Surrogate-model predictions

- TiGe2(001) grown on Pb(110): ML-r2SCAN+rVV10 work of separation (WoS) 1.27 J/m^2
- SiGe(110) grown on Si(100): ML-r2SCAN+rVV10 work of separation (WoS) 2.67 J/m^2
- Ir4Si5(001) grown on CuSbS2(001): ML-r2SCAN+rVV10 (remark: this method failed a lab check: work of separation) work of separation (WoS) 1.84 J/m^2
- BaMgF4(010) grown on LaSb5O12(10-14): ML-r2SCAN+rVV10 work of separation (WoS) 0.45 J/m^2
- HoTl(110) grown on HfSe2(0001): ML-r2SCAN+rVV10 (remark: this method failed a lab check: work of separation) work of separation (WoS) 1.07 J/m^2
- SrGa4(101) grown on ZnSnF6(01-12): ML-r2SCAN+rVV10 (remark: this method failed a lab check: work of separation) work of separation (WoS) 1.42 J/m^2
- Ag2SeO4(111) grown on TiO2(100) (P42/mnm): ML-r2SCAN+rVV10 work of separation (WoS) 0.46 J/m^2
- CoAl(110) on ZnF2(100) (rutile structure): ML-r2SCAN+rVV10 (remark: this method has passed no lab check, and failed one on pairs that react) interfacial cleavage energy 0.9 J/m^2
- YbIn(110) grown on MoB2(10-11): ML-r2SCAN+rVV10 work of separation (WoS) 3.12 J/m^2
- P21/c Ca3WO6(001) on Pmc21 InGaN2(100) [wurtzite (11-20)]: ML-r2SCAN+rVV10 work of separation (WoS) 2.3 J/m^2
- Ti(10-10) grown on ScAl3(100): ML-r2SCAN+rVV10 work of separation (WoS) 3.83 J/m^2
- P63/mmc NiSb(0001) on P-1 Bi4O7(100): ML-r2SCAN+rVV10 (remark: this method failed a lab check: work of separation) work of separation (WoS) 1.93 J/m^2
- CuS2(110) grown on Ca3SnO(110): ML-r2SCAN+rVV10 (remark: this method failed a lab check: work of separation) work of separation (WoS) 2.25 J/m^2
- BeO(0001)A grown on SiC2N4(111): ML-r2SCAN+rVV10 work of separation (WoS) 1.19 J/m^2
- CoSi(110) grown on Ni3B(011): ML-r2SCAN+rVV10 work of separation (WoS) 4.13 J/m^2
- cubic HfO2(111) grown on LiRhO2(10-14): ML-r2SCAN+rVV10 work of separation (WoS) 1.53 J/m^2
- Ti3SiC2(0001) grown on Pt(100): ML-r2SCAN+rVV10 work of separation (WoS) 6.38 J/m^2
- Pnma Cr3C2(101) on Pm-3m NbO(100): ML-r2SCAN+rVV10 work of separation (WoS) 4.52 J/m^2
- Ta2GaC(0001) grown on IrSb3(110): ML-r2SCAN+rVV10 (remark: this method failed a lab check: work of separation) work of separation (WoS) 3.14 J/m^2
- HgIn(10-14) grown on Cu2CdSiS4(010): ML-r2SCAN+rVV10 (remark: this method failed a lab check: work of separation) work of separation (WoS) 0.58 J/m^2
- Ta(110) grown on RbCaF3(100): ML-r2SCAN+rVV10 (remark: this method failed a lab check: work of separation) work of separation (WoS) 0.84 J/m^2
- Ni3Ge(111) grown on ZnSnF6(01-12): ML-r2SCAN+rVV10 (remark: this method failed a lab check: work of separation) work of separation (WoS) 0.43 J/m^2
- Fm-3m Pt(100) on I4/mmm In(001): ML-r2SCAN+rVV10 work of separation (WoS) 3.78 J/m^2
- Fd-3m ZrW2(110) on P63/mmc Mg(10-10): ML-r2SCAN+rVV10 work of separation (WoS) 2.84 J/m^2
- Pt2Si(100) grown on Ti2AlN(0001): ML-r2SCAN+rVV10 work of separation (WoS) 4.82 J/m^2
- Na(110) grown on ZrB12(110): ML-r2SCAN+rVV10 work of separation (WoS) 1.68 J/m^2
- AgScSe2(10-12) grown on CdAs2(100): ML-r2SCAN+rVV10 work of separation (WoS) 0.77 J/m^2
- P63/mmc La(0001) on R-3 MgTiO3(0001): ML-r2SCAN+rVV10 (remark: this method failed a lab check: work of separation) work of separation (WoS) 1.68 J/m^2
- Cmcm TiSi2(001) on Pm-3m HoMg(100): ML-r2SCAN+rVV10 work of separation (WoS) 2.66 J/m^2
- Pmmn TaNi3(001) on Fm-3m Cu(100): ML-r2SCAN+rVV10 work of separation (WoS) 3.91 J/m^2
- hexagonal Co(0001) grown on K2UO4(001): ML-r2SCAN+rVV10 (remark: this method failed a lab check: work of separation) work of separation (WoS) 0.44 J/m^2
- LiPb(11-20) grown on SrCN2(01-12): ML-r2SCAN+rVV10 (remark: this method failed a lab check: work of separation) work of separation (WoS) 0.54 J/m^2